| formula | symmetry | case | method | energy to exchange two nearby atoms [eV] |
|---|---|---|---|---|
| La2Nb4Si6Ni4Ge | P2/m, no. 10 | single Ni ↔ Nb site swap, charge: 0 | ML-r2SCAN meta-GGA | 2.13 |